Machine-learning estimates for materials that may not exist.

With ML-r²SCAN, we obtain for neutral Va_{K} in K6 Si5 [P21/m, #11] (K-rich) a formation energy E_f of 1.02 eV.